Surrogate-model predictions

Compound, Theory, Remark, Work of separation [J/m²]
Pt2Te3 (0001)/Fe (100) stack, ML-predicted r²SCAN+rVV10, -, 1.72
BiInO3 (010)/SrHfO3 (001) stack, ML-predicted r²SCAN+rVV10, -, 2.61
hexagonal YSi2 (10-10)/CaF2 (111) stack, ML-predicted r²SCAN+rVV10, this method failed a lab check: work of separation, 0.34
TbN (100)/InNbO4 (010) stack, ML-predicted r²SCAN+rVV10, -, 1.93
CoSi2 (111)/Au2O3 (100) stack, ML-predicted r²SCAN+rVV10, this method failed a lab check: work of separation, 3.95
PtSi (011)/SrBr2 (100) stack, ML-predicted r²SCAN+rVV10, this method failed a lab check: work of separation, 0.64
PtGe (011)/PdCoO2 (0001) stack, ML-predicted r²SCAN+rVV10, -, 3.62
Ba3MgNb2O9 (11-20)/Ca3WO6 (10-1) stack, ML-predicted r²SCAN+rVV10, -, 1.69